Estimates for ideal, clean interfaces

| Crystal | Functional | Remark | Work of separation [J/m²] |
|---|---|---|---|
| I4/mcm Zr2Ni(110) on Pm-3m TmTl(111) | estimated r²SCAN+rVV10 | - | 3.21 |
| P63/mmc MoSe2(0001) on I4/mmm K2MgH4(001) | estimated r²SCAN+rVV10 | - | 0.29 |
| Fm-3m Li2Te(111) on R3m MoS2(0001) | estimated r²SCAN+rVV10 | - | 0.25 |
| F-43m BN(110) on P4/nmm LiOH(001) | estimated r²SCAN+rVV10 | - | 0.39 |
| Pnma PdGe(101) on Fm-3m Pt(111) | estimated r²SCAN+rVV10 | - | 3.57 |
| Fm-3m HoTe(100) on Pnma BaH2(001) | estimated r²SCAN+rVV10 | this method failed a lab check: work of separation | 0.73 |
| Fm-3m Ir(100) on Cmcm V2B3(010) | estimated r²SCAN+rVV10 | - | 6.09 |
| P4/mmm PdHg(101) on P6_3/m Si3N4(11-20) | estimated r²SCAN+rVV10 | this method failed a lab check: work of separation | 1.41 |
| P3_221 SiO2(10-10) on Pmc2_1 InGaN2(010) [wurtzite (10-10)] | estimated r²SCAN+rVV10 | - | 3.05 |
| Immm Nb3B4(001) on P6/mmm AlB2(0001) | estimated r²SCAN+rVV10 | - | 4.76 |
| Cmce KO(111) on P-3m1 CaMg2Sb2(0001) | estimated r²SCAN+rVV10 | - | 1 |
| I4/mmm In(110) on C2/c GdNbO4(010) | estimated r²SCAN+rVV10 | this method failed a lab check: work of separation | 0.38 |
| Fm-3m NaH(100) on Cmcm Gd3NbO7(010) | estimated r²SCAN+rVV10 | - | 0.62 |
| Pm-3m CuAu3(100) on Fd-3m Si(111) | estimated r²SCAN+rVV10 | this method failed a lab check: work of separation | 2.86 |
| Cmc2_1 MoP2(021) on Pm-3m TiTc(110) | estimated r²SCAN+rVV10 | - | 3.78 |
| I4_1/amd YSi2(001) on Pm-3m NdCd(111) | estimated r²SCAN+rVV10 | - | 2.15 |